Surrogate-model predictions

diamond, Mg occupying one C site and the Ni_i defect on neighbouring sites by ML-HSE06 → binding energy (positive if they attract) (Fermi level at the conduction band's bottom) 0.92 eV